Under ambient conditions, KLiPtC2 (P-3m1) has an ML-estimated cell parameter c of 5.73 Å.